Machine-learning estimates, not calculations

When a film of Ba2OTe (001) [P4/nmm] on TlAlF4 (001) [P4/mmm] is calculated with ML-predicted r²SCAN+rVV10, the separation work is 0.34 J/m2.

We ran ML-predicted r²SCAN+rVV10 on a film of Mo2B (101) [I4/mcm] on PdSi (011) [Pnma] and found that its separation work is 4.28 J/m2.

When a film of W5Si3 (110) [I4/mcm] on ZrTe (11-20) [P-6m2] is calculated with ML-predicted r²SCAN+rVV10, the separation work is 2.61 J/m2.

When a film of LuNiSb (100) [F-43m] on Ca4As2O (001) [I4/mmm] is calculated with ML-predicted r²SCAN+rVV10, the separation work is 1.77 J/m2.

We ran ML-predicted r²SCAN+rVV10 on Fm-3m Pb(110) on R-3m Ba3P2O8(0001) (remark: this method failed a lab check: work of separation) and found that its separation work is 0.37 J/m2.

We ran ML-predicted r²SCAN+rVV10 on a film of Nb5B6 (010) [Cmmm] on Ir (110) [Fm-3m] and found that its separation work is 5.6 J/m2.

When a V (110) coating on rhombohedral MoB2-structured MoB2 (10−14) is calculated with ML-predicted r²SCAN+rVV10 (remark: this method has passed no lab check, and failed one on pairs that react), the ideal work of separation (W_sep) is 5.14 J/m2.

We ran ML-predicted r²SCAN+rVV10 on a film of FeNi3 (110) [Pm-3m] on AlInAs2 (112) [P-4m2] [zincblende (110)] (remark: this method failed a lab check: work of separation) and found that its separation work is 2.71 J/m2.

We ran ML-predicted r²SCAN+rVV10 on a film of HfSiS (001) [P4/nmm] on CrO2 (100) [P4_2/mnm] and found that its separation work is 0.62 J/m2.

When a film of BeF2 (10-10) [P3_121] on BeSiN2 (010) [Pna2_1] is calculated with ML-predicted r²SCAN+rVV10, the separation work is 2.3 J/m2.

We ran ML-predicted r²SCAN+rVV10 on a film of MnAs (10-10) [P6_3/mmc] on Pb2OClF (010) [Cmme] (remark: this method failed a lab check: work of separation) and found that its separation work is 0.55 J/m2.

When a film of ZrNi3 (0001) [P6_3/mmc] on Li2S (111) [Fm-3m] is calculated with ML-predicted r²SCAN+rVV10 (remark: this method failed a lab check: work of separation), the separation work is 0.89 J/m2.

We ran ML-predicted r²SCAN+rVV10 on a film of PrMg (111) [Pm-3m] on Ti2GaN (0001) [P6_3/mmc] and found that its separation work is 2.58 J/m2.

When a film of Ga2AsP (001) [P-4m2] [zincblende (100)] on Cu2CdGeSe4 (001) [I-42m] is calculated with ML-predicted r²SCAN+rVV10, the separation work is 1.56 J/m2.

When a film of Zr5Te4 (110) [I4/m] on Ta2C (01-11) [P-3m1] is calculated with ML-predicted r²SCAN+rVV10, the separation work is 1.84 J/m2.

We ran ML-predicted r²SCAN+rVV10 on a film of PdSb2 (110) [Pa-3] on VP (10-10) [P6_3/mmc] and found that its separation work is 1.88 J/m2.

We ran ML-predicted r²SCAN+rVV10 on Fd-3m TiW(111) [bcc (111)] on P42/mnm MgH2(101) (remark: this method failed a lab check: work of separation) and found that its separation work is 2.21 J/m2.

When a film of LuS (100) [Fm-3m] on AlGa3N4 (010) [Cm] [wurtzite (11-20)] is calculated with ML-predicted r²SCAN+rVV10 (remark: this method failed a lab check: work of separation), the separation work is 2.25 J/m2.

When a film of PdCoO2 (0001) [R-3m] on NbTe2 (20-1) [C2/m] is calculated with ML-predicted r²SCAN+rVV10, the separation work is 2.43 J/m2.

We ran ML-predicted r²SCAN+rVV10 on a film of Ni3Se2 (10-11) [R32] on TlI (111) [Cmcm] (remark: this method failed a lab check: work of separation) and found that its separation work is 0.48 J/m2.

We ran ML-predicted r²SCAN+rVV10 on a film of Mo3B2 (201) [P4/mbm] on Te (10-10) [P3_121] (remark: this method failed a lab check: work of separation) and found that its separation work is 2.31 J/m2.

When a film of VB (010) [Cmcm] on CdSe (110) [F-43m] is calculated with ML-predicted r²SCAN+rVV10 (remark: this method failed a lab check: work of separation), the separation work is 2.1 J/m2.

We ran ML-predicted r²SCAN+rVV10 on Pmmn TaNi3(010) on Pm-3m Ca3SnO(100) (remark: this method failed a lab check: work of separation) and found that its separation work is 1.69 J/m2.

When a film of Co (110) [Fm-3m] on ScPtSb (110) [F-43m] is calculated with ML-predicted r²SCAN+rVV10 (remark: this method failed a lab check: work of separation), the separation work is 2.95 J/m2.